{"formula": "Au21Sr12Zn", "sg": "P2/m", "xc": "ML-r²SCAN+rVV10", "ħω_p (max) [eV]": 3.70}
{"formula": "Nb2Zn5", "sg": "P4/mbm", "xc": "ML-DFT-r2SCAN", "ħω_p (max) [eV]": 3.53}
{"formula": "Au12In5La2", "sg": "Pmmm", "xc": "ML-DFT-r2SCAN", "ħω_p (max) [eV]": 4.60}
{"formula": "CoSi2Y2Zn4", "sg": "I4/mmm", "xc": "ML-DFT-r2SCAN", "ħω_p (max) [eV]": 3.30}